Neural-network predictions for real and hypothetical materials (not calculations)

Calculations on Ra2Gd2Si8Mo2N17 (space group P-1) with ML-r²SCAN yield a formation energy of -1.26 eV per atom.

With ML-r2SCAN+U, we obtain for UCoBa2O6 (space group Fm-3m) a formation energy of -2.99 eV per atom.